In₀.₃₁₂₅Ga₀.₆₈₇₅As₀.₁₂₅Sb₀.₈₇₅/Ga₀.₅₆₂₅Al₀.₄₃₇₅Sb interface on a (001) InAs₀.₆₂₅Sb₀.₃₇₅ substrate by ML-HSE06 with spin–orbit coupling (remark: this method failed a lab check) => valence band offset ΔE_v (positive if lower in Al₀.₄₃₇₅Ga₀.₅₆₂₅Sb) 0.1 eV
GaAs/Si₀.₅₆₂₅Ge₀.₃₇₅Sn₀.₀₆₂₅ interface on a (110) Ge substrate by ML-HSE06 with spin–orbit coupling (remark: this method failed a lab check) => valence band offset ΔE_v (positive if lower in Si₀.₅₆₂₅Ge₀.₃₇₅Sn₀.₀₆₂₅) -0.2 eV
GaP₀.₅As₀.₅/Ge₀.₅₆₂₅Si₀.₄₃₇₅ interface on a (110) Si substrate by ML-HSE06 with spin–orbit coupling (remark: this method failed a lab check) => valence band offset ΔE_v (positive if lower in Si₀.₄₃₇₅Ge₀.₅₆₂₅) -0.4 eV
Al₀.₀₆₂₅Ga₀.₉₃₇₅As₀.₅P₀.₅/In₀.₁₈₇₅Al₀.₇₅Ga₀.₀₆₂₅As₀.₅₆₂₅P₀.₄₃₇₅ interface on a (001) Ge substrate by ML-HSE06 with spin–orbit coupling (remark: this method failed a lab check) => valence band offset ΔE_v (positive if lower in In₀.₁₈₇₅Al₀.₇₅Ga₀.₀₆₂₅As₀.₅₆₂₅P₀.₄₃₇₅) 0.4 eV
AlAs/Al₀.₃₇₅Ga₀.₆₂₅As₀.₉₃₇₅Sb₀.₀₆₂₅ interface on a (001) InP substrate by ML-HSE06 with spin–orbit coupling (remark: this method failed a lab check) => valence band offset ΔE_v (positive if lower in Al₀.₃₇₅Ga₀.₆₂₅As₀.₉₃₇₅Sb₀.₀₆₂₅) -0.4 eV
Hg₀.₆₂₅Zn₀.₃₇₅S₀.₈₁₂₅Te₀.₁₈₇₅/Zn₀.₀₆₂₅Cd₀.₅Mg₀.₄₃₇₅S interface on a (110) Zn₀.₀₆₂₅Cd₀.₉₃₇₅S substrate by ML-HSE06 with spin–orbit coupling (remark: this method failed a lab check) => valence band offset ΔE_v (positive if lower in Zn₀.₀₆₂₅Cd₀.₅Mg₀.₄₃₇₅S) 1.1 eV
AlSb₀.₁₈₇₅As₀.₈₁₂₅/Al₀.₆₂₅Ga₀.₃₇₅As₀.₇₅Sb₀.₂₅ interface on a (001) InP substrate by ML-HSE06 with spin–orbit coupling (remark: this method failed a lab check) => valence band offset ΔE_v (positive if lower in Al₀.₆₂₅Ga₀.₃₇₅As₀.₇₅Sb₀.₂₅) -0.2 eV
Ge0.875Sn0.125/Si0.75Ge0.25 on Si0.75Ge0.25(001) by ML-HSE06 with spin–orbit coupling (remark: this method failed a lab check) => valence band offset ΔE_v (positive if lower in Si₀.₇₅Ge₀.₂₅) 1.0 eV
Zn0.5625Cd0.4375S/AlP on InP(001) by ML-HSE06 with spin–orbit coupling (remark: this method failed a lab check) => valence band offset ΔE_v (positive if lower in AlP) -0.7 eV
Ga₀.₉₃₇₅Al₀.₀₆₂₅As/Ga₀.₇₅Al₀.₂₅As interface on a (001) In₀.₇₅Al₀.₂₅As substrate by ML-HSE06 with spin–orbit coupling (remark: this method failed a lab check) => valence band offset ΔE_v (positive if lower in Al₀.₂₅Ga₀.₇₅As) 0.1 eV
In₀.₁₂₅Ga₀.₈₇₅As₀.₂₅Sb₀.₇₅/Al₀.₅₆₂₅Ga₀.₄₃₇₅As₀.₄₃₇₅Sb₀.₅₆₂₅ interface on a (001) AlAs₀.₅Sb₀.₅ substrate by ML-HSE06 with spin–orbit coupling (remark: this method failed a lab check) => valence band offset ΔE_v (positive if lower in Al₀.₅₆₂₅Ga₀.₄₃₇₅As₀.₄₃₇₅Sb₀.₅₆₂₅) 0.5 eV
InAs/Cd0.625Mg0.375S0.6875Se0.25Te0.0625 on Zn0.25Cd0.75Se(001) by ML-HSE06 with spin–orbit coupling (remark: this method failed a lab check) => valence band offset ΔE_v (positive if lower in Cd₀.₆₂₅Mg₀.₃₇₅S₀.₆₈₇₅Se₀.₂₅Te₀.₀₆₂₅) 1.2 eV
Ga₀.₅In₀.₅As/AlAs interface on a (001) GaAs₀.₇₅Sb₀.₂₅ substrate by ML-HSE06 with spin–orbit coupling (remark: this method failed a lab check) => valence band offset ΔE_v (positive if lower in AlAs) 0.6 eV
CdS₀.₃₇₅Se₀.₅₆₂₅Te₀.₀₆₂₅/In₀.₆₈₇₅Ga₀.₃₁₂₅As₀.₅P₀.₅ interface on a (001) CdS₀.₆₈₇₅Te₀.₃₁₂₅ substrate by ML-HSE06 with spin–orbit coupling (remark: this method failed a lab check) => valence band offset ΔE_v (positive if lower in In₀.₆₈₇₅Ga₀.₃₁₂₅As₀.₅P₀.₅) -0.7 eV
In0.0625Ga0.9375As0.4375P0.5625/In0.9375Ga0.0625As0.1875P0.8125 on InP(001) by ML-HSE06 with spin–orbit coupling (remark: this method failed a lab check) => valence band offset ΔE_v (positive if lower in In₀.₉₃₇₅Ga₀.₀₆₂₅As₀.₁₈₇₅P₀.₈₁₂₅) 0.4 eV
Ga₀.₂₅Al₀.₇₅As/In₀.₀₆₂₅Ga₀.₉₃₇₅As₀.₇₅P₀.₂₅ interface on a (110) AlAs₀.₈₇₅P₀.₁₂₅ substrate by ML-HSE06 with spin–orbit coupling (remark: this method failed a lab check) => valence band offset ΔE_v (positive if lower in In₀.₀₆₂₅Ga₀.₉₃₇₅As₀.₇₅P₀.₂₅) -0.3 eV